Estimated by a model fitted to DFT

diamond-cubic germanium (Fd-3m), diffusion of Ge-site Cl via Ge vacancies, q=-1
functional: surrogate r2SCAN meta-GGA
migration barrier: 1.55 eV

Cu2O (Pn-3m), Fe migration by the interstitial mechanism, cuprite, charge +1
functional: ML-estimated r2SCAN meta-GGA
migration barrier: 0.46 eV

ZnTe (F-43m), Mo migration by the interstitial mechanism, zinc-blende, charge 0
functional: estimated r2SCAN meta-GGA
migration barrier: 1.05 eV

β-silicon nitride (P63/m), Mn_i migration, q=+1
functional: surrogate r2SCAN meta-GGA
migration barrier: 0.21 eV

Si2N2O (Cmc21), Sr migration by the interstitial mechanism, orthorhombic, charge +2
functional: ML-HSE06 hybrid DFT
migration barrier: 1.06 eV

Sc2O3 (Ia-3), S migration by the interstitial mechanism, bixbyite, charge 0
functional: estimated r2SCAN meta-GGA
migration barrier: 1.37 eV

4H-silicon carbide (P63mc), diffusion of C-site Cl via C vacancies, q=+3
functional: surrogate HSE06 hybrid DFT
migration barrier: 4.55 eV

zinc-blende cadmium telluride (F-43m), diffusion of Te-site Se via Te vacancies, q=0
functional: ML-r2SCAN meta-GGA
migration barrier: 1.66 eV

zinc-blende indium phosphide (F-43m), Te_i migration, q=+2
functional: ML-predicted HSE06 hybrid DFT
migration barrier: 1.24 eV

diamond-cubic silicon (Fd-3m), diffusion of Si-site Pd via Si vacancies, q=0
functional: ML-predicted r2SCAN meta-GGA
migration barrier: 1.26 eV

zircon-type ZrSiO4 (I41/amd), diffusion of O-site S via O vacancies, q=+2
functional: ML-r2SCAN meta-GGA
migration barrier: 2.36 eV

fluorite-type cobalt disilicide (Fm-3m), diffusion of Si-site La via Si vacancies
functional: ML-r2SCAN meta-GGA
migration barrier: 2.5 eV

β-gallium oxide (C2/m), interstitial vanadium diffusion, q=+1
functional: surrogate r2SCAN meta-GGA
migration barrier: 0.72 eV

ordered zinc-blende SiGe (F-43m), S_i migration, q=+2
functional: ML-r2SCAN meta-GGA
migration barrier: 1.41 eV

anatase titanium dioxide (I41/amd), diffusion of Ti-site Zn via Ti vacancies, q=-6
functional: ML-r2SCAN meta-GGA
migration barrier: 2.07 eV

zinc-blende aluminum arsenide (F-43m), I_i migration, q=+3
functional: ML-predicted HSE06 hybrid DFT
migration barrier: 1.81 eV

GeO2 (P3121), B migration by the interstitial mechanism, α-quartz, charge -1
functional: ML-estimated r2SCAN meta-GGA
migration barrier: 2.19 eV

rhombohedral lanthanum aluminate (R-3c), Ta_i migration, q=+5
functional: ML-estimated HSE06 hybrid DFT
migration barrier: 3.53 eV

hexagonal lanthanum oxide (P-3m1), Pd_i migration, q=+2
functional: surrogate r2SCAN meta-GGA
migration barrier: 1.5 eV

zinc-blende ZnSe (F-43m), Ta_i migration, q=+1
functional: ML-estimated r2SCAN meta-GGA
migration barrier: 1.18 eV

bixbyite indium oxide (Ia-3), diffusion of O-site N via O vacancies, q=+3
functional: ML-estimated r2SCAN meta-GGA
migration barrier: 1.37 eV

zinc-blende boron nitride (F-43m), Co_i migration, q=+1
functional: ML-r2SCAN meta-GGA
migration barrier: 1.29 eV

fluorite-type calcium fluoride (Fm-3m), Au_i migration, q=-1
functional: ML-r2SCAN meta-GGA
migration barrier: 0.94 eV

polar orthorhombic hafnium oxide (Pca21), Ni_i migration, q=+1
functional: ML-predicted r2SCAN meta-GGA
migration barrier: 1.65 eV